Predictions of a model fitted to DFT for possibly hypothetical materials (not first-principles results):

With ML-r2SCAN+rVV10 with HSE06 band edges, we obtain for a vacant As site (Va_As) in Ba3AsN (space group P6_3/mmc) (remark: further charges may be stable) a transition level ε(1+/0) measured from the VBM of 1.39 eV.